At the ML-r2SCAN level, BePt$_6$Al in Cm shows an energy of formation of -0.55 eV per atom.